{"compound": "monolayer MoSSe (Se side down) on Ti(10-11)", "method": "ML-r2SCAN+rVV10 with HSE06 band edges", "remark": "this method failed a lab check", "barrier height Φ_Bn [eV]": 0.94}
{"compound": "Ru(10-10)/1L Sb2Te3 junction", "method": "ML-r2SCAN+rVV10 with HSE06 band edges", "remark": "this method failed a lab check", "barrier height Φ_Bn [eV]": -0.13}